Estimates for ideal, clean interfaces

Crystal & Theory & Remark & Ideal work of separation [J m⁻²] \\
\hline
tetragonal MoSi2(101) grown on cubic RuAl(100) & ML-r2SCAN+rVV10 & - & 5.93 \\
Fm-3m Rh(100) on P4/mmm FeNi(001) & ML-r2SCAN+rVV10 & - & 5.57 \\
P42/mnm IrO2(101) on Pm-3m MgAu(111) & ML-r2SCAN+rVV10 & - & 2.82 \\
α-Ti2Se(110) grown on δ-Ni2Si(100) & ML-r2SCAN+rVV10 & - & 3.83 \\
CuZn(110)/KCl(001) (rock salt structure) & ML-r2SCAN+rVV10 & this method failed a lab check: a work of adhesion's change between two substrates & 0.33 \\
cubic YSb(100) grown on orthorhombic BaGeO3(001) & ML-r2SCAN+rVV10 & this method failed a lab check: work of separation & 1 \\
tetragonal FePt(101) grown on β-BeO2H2(011) & ML-r2SCAN+rVV10 & this method failed a lab check: work of separation & 0.64 \\
cubic SrMg(100) grown on tetragonal AlInP2(001) [zincblende (100)] & ML-r2SCAN+rVV10 & this method failed a lab check: work of separation & 1.82 \\